ML estimates for materials that may not exist (not first-principles results)

crystal & theory & remark & result \\
\hline
LuN(100) on top of cubic CdS(110) & ML-r2SCAN+rVV10 with HSE06 band edges & - & VBO (LuN − CdS) 1.2 eV \\
Pa-3 RuSe2(100) on P63/mmc MoSe2(0001) & ML-r2SCAN+rVV10 with HSE06 band edges & - & VBO (RuSe2 − MoSe2) -0.4 eV \\
Lu2Si2O7(010) on top of CoF2(110) & ML-r2SCAN+rVV10 with HSE06 band edges & - & VBO (Lu2Si2O7 − CoF2) 0.0 eV \\
Mg3P2O8(011) on top of cubic Sn(111) & ML-r2SCAN+rVV10 with HSE06 band edges & - & VBO (Mg3P2O8 − Sn) -4.6 eV \\
GaSb(110) on top of SrF2(111) & ML-r2SCAN+rVV10 with HSE06 band edges & - & VBO (GaSb − SrF2) 5.8 eV \\
K2Se3(100) on top of SnO2(110) & ML-r2SCAN+rVV10 with HSE06 band edges & - & VBO (K2Se3 − SnO2) 2.4 eV \\
CaF2(111) on top of RbNdSe2(0001) & ML-r2SCAN+rVV10 with HSE06 band edges & 4f levels left out & VBO (CaF2 − RbNdSe2) -7.1 eV \\
AlF3(10-11) on top of AlAs(110) & ML-r2SCAN+rVV10 with HSE06 band edges & - & VBO (AlF3 − AlAs) -6.8 eV \\
SrBiO3(10-1) on top of NdSe2(100) & ML-r2SCAN+rVV10 with HSE06 band edges & 4f levels left out & VBO (SrBiO3 − NdSe2) -0.9 eV \\
AlGaAs2(100) [zincblende (110)] on top of ZnTe(100) & ML-r2SCAN+rVV10 with HSE06 band edges & - & VBO (AlGaAs2 − ZnTe) -0.1 eV \\
CaF2(110) on top of Te2SO7(010) & ML-r2SCAN+rVV10 with HSE06 band edges & - & VBO (CaF2 − Te2SO7) 0.7 eV \\
AlP(110) on top of SrO(100), lattice match 2 & ML-r2SCAN+rVV10 with HSE06 band edges & - & VBO (AlP − SrO) 1.4 eV \\
MgGeAs2(110) on top of MoSe2(0001) & ML-r2SCAN+rVV10 with HSE06 band edges & - & VBO (MgGeAs2 − MoSe2) 0.1 eV \\
cubic ZnS(110) on top of CuInSe2(101) & ML-r2SCAN+rVV10 with HSE06 band edges & - & VBO (ZnS − CuInSe2) -1.2 eV \\
GeSe(100) on top of HfS3(001) & ML-r2SCAN+rVV10 with HSE06 band edges & - & VBO (GeSe − HfS3) 1.5 eV \\
P21/c Mg3P2O8(011) on P-3m1 HfS2(0001) & ML-r2SCAN+rVV10 with HSE06 band edges & - & VBO (Mg3P2O8 − HfS2) -2.2 eV \\
MgCl2(0001) on top of Cu2HgSiSe4(010) & ML-r2SCAN+rVV10 with HSE06 band edges & - & VBO (MgCl2 − Cu2HgSiSe4) -3.4 eV \\
Fm-3m K2Se(110) on F-43m LiZnP(110) & ML-r2SCAN+rVV10 with HSE06 band edges & - & VBO (K2Se − LiZnP) -1.7 eV \\
P63/mmc MoSe2(0001) on P21/c La2SiO5(100) & ML-r2SCAN+rVV10 with HSE06 band edges & - & VBO (MoSe2 − La2SiO5) 1.0 eV \\
BaSe(100) on top of triclinic HfZrO4(001) [baddeleyite (001)] & ML-r2SCAN+rVV10 with HSE06 band edges & - & VBO (BaSe − HfZrO4) 2.2 eV \\
PbSe(100) on top of Li2CN2(101) & ML-r2SCAN+rVV10 with HSE06 band edges & - & VBO (PbSe − Li2CN2) 1.4 eV \\
Gd3BiO3(001) on top of GaAs(110), lattice match 2 & ML-r2SCAN+rVV10 with HSE06 band edges & 4f levels left out & VBO (Gd3BiO3 − GaAs) 1.2 eV \\
Ba3TiS5(001) on top of AgAlTe2(101) & ML-r2SCAN+rVV10 with HSE06 band edges & - & VBO (Ba3TiS5 − AgAlTe2) -0.2 eV \\
LiBr(100) on top of Ar(100) & ML-r2SCAN+rVV10 with HSE06 band edges & - & VBO (LiBr − Ar) 4.0 eV \\